compound  space group  system  functional  phonon frequency at which cumulative κ_lat reaches 90% of the total [1/cm]
monoclinic Ba3Ga2N4  No. 15  T = 300 K  ML-r²SCAN  252
trigonal AgCoF6Ni  No. 149  T = 300 K  ML-r2SCAN+U  197
orthorhombic CsF5Mg2  No. 63  T = 300 K  ML-r²SCAN  370
triclinic Cu16Ga15S8Se24W  No. 1  T = 300 K  ML-r²SCAN  60.5
monoclinic Ge4Lu6O17  No. 13  T = 300 K  ML-r²SCAN  117
orthorhombic CrMoO7Zn  No. 53  T = 300 K  ML-r²SCAN  327
trigonal MnO6SnZn2  No. 163  T = 300 K  ML-r2SCAN+U  184
BiMg2O4  P2221  at 300 K  ML-r²SCAN  152